Calculated results with some random noise added

{"formula": "HfO2", "sg": "Pca2_1", "case": "pair made of H at an interstitial site and an O monovacancy (H_i–V_O)", "xc": "approximate HSE06", "remark": "the atom fills the vacancy", "binding energy (isolated defects minus complex) for V_O (q = 0) + H_i (q = +1) ⇌ (V_O-H_i) (q = +1) [eV]": 3.18}
{"formula": "hexagonal La2O3", "sg": "P-3m1", "case": "interstitial H next to interstitial O", "xc": "approximate HSE06", "binding energy (isolated defects minus complex) for H_i (q = +1) + O_i (q = -2) ⇌ (H_i-O_i) (q = -1) [eV]": 1.08}
{"formula": "CdTe", "case": "pair made of substitutional Na on the Cd site and substitutional Ag on the Cd site (NaCd–AgCd)", "xc": "approximate HSE06", "binding energy (isolated defects minus complex) for neutral defects [eV]": 0.57}
{"formula": "alpha-Al2O3", "sg": "R-3c", "case": "pair made of substitutional Y on the Al site and substitutional Hf on the Al site (YAl–HfAl)", "xc": "approximate HSE06", "binding energy (isolated defects minus complex) for Hf_Al (q = 0) + Y_Al (q = 0) ⇌ (Hf_Al-Y_Al) (q = 0) [eV]": 0.71}